compound & space group & case & method & remark & result \\
\hline
Bi₂Se₃ monolayer in contact with Ti₂CCl₂ & - & - & ML-r2SCAN+rVV10 with HSE06 band edges & this method failed a lab check & n-type Schottky barrier -0.57 eV \\
ordered W₀.₅Mo₀.₅Se₂ & P-6m2 & Mn-on-W substitution (Mn(W)) & ML-r2SCAN with HSE06 band edges & further charges may be stable & donor level (+1/0) above Ev 0.28 eV \\